Source of all values: a machine-learned model estimating the named method's output, not calculations or measurements. Some random noise has been added.

We consider S at a site normally held by Si at the Si(111) face beneath a layer of ErAu (relaxed from COD 1510124) (remark: an idealized interface), for which the ML-predicted DFT (r2SCAN) best-site segregation energy (interface minus semiconductor interior) is -2.3 eV.
For C on a host lattice site sitting between the Al film and the Ge(111) surface (remark: an idealized interface), we find the ML-predicted DFT (r2SCAN) segregation energy per dopant atom to be -1.72 eV.
The ML-predicted DFT (r2SCAN) data give the solute segregation energy (energy with the dopant at its preferred interface site less that with it in the semiconductor) for Sn substituting for Ge where Y₅Ge₃ meets Ge(111) (remark: an idealized interface) as -0.44 eV.
Method: ML-predicted DFT (r2SCAN); property: dopant segregation energy (positive if the dopant prefers the semiconductor interior to every interface site); structure: Co at an interstitial site sitting between the MoNi₄ film and the Si(111) surface (remark: an idealized interface); value: -1.93 eV.
At the ML-predicted DFT (r2SCAN) level, the segregation energy (minimum dopant energy over interface sites minus its energy within the semiconductor) for Sb on the Si sublattice at the boundary between SiGe(110) and a film of CuAl (remark: an idealized interface) is -0.75 eV.
Result for a single Bi atom replacing Si in the interfacial region of Pt₃Si/SiGe(001) (remark: an idealized interface), ML-predicted DFT (r2SCAN) level, dopant segregation energy (positive if the dopant prefers the semiconductor interior to every interface site): -1.2 eV.
What does ML-predicted DFT (r2SCAN) give for the segregation energy of one H atom in an interstitial position at an interface site in the a-HfO₂/Si(001) stack (remark: an idealized interface; a learned potential made the glass)? about -1.3 eV.
Method: ML-predicted DFT (r2SCAN); property: best-site segregation energy; structure: an interface between ScNi₂Ga and Si(001) containing the Se_Si substitutional defect (remark: an idealized interface); value: about -1.9 eV.
For a single F interstitial sitting between the Sr₅Ge₃ film and the SiGe(001) surface (remark: an idealized interface), the segregation energy (dopant energy at the best interface site minus that inside the semiconductor) expected from ML-predicted DFT (r2SCAN) is -3.46 eV.
The ML-predicted DFT (r2SCAN) functional places the segregation energy (final minus initial energy as the dopant leaves the semiconductor interior for the best interface site) for the a-Zn₀.₇Zr₀.₃O₁.₃/Si(001) interface with the C-on-Si substitution (remark: an idealized interface; a learned potential made the glass) at about -0.90 eV.
The value we adopt for the ML-predicted DFT (r2SCAN) interfacial segregation energy (energy at the preferred interface site, taking the semiconductor interior as zero) of the Os (hcp)/SiGe(001) heterointerface hosting an extra Co atom between lattice sites (remark: an idealized interface) is -2.30 eV.
For substitutional As at the plane of contact between CoSi and Si(111) (remark: an idealized interface), the segregation energy (energy change on moving the dopant from inside the semiconductor to its most stable interface site) expected from ML-predicted DFT (r2SCAN) is -0.75 eV.
